Predictions of a model fitted to DFT for real and hypothetical materials (not calculations).

formula & functional & shortest distance across [Å] \\
\hline
Ag (111) [Fm$\bar{3}$m]/KZnF$_{3}$ (100) [Pm$\bar{3}$m] interface & ML-r2SCAN+rVV10 & 2.59 \\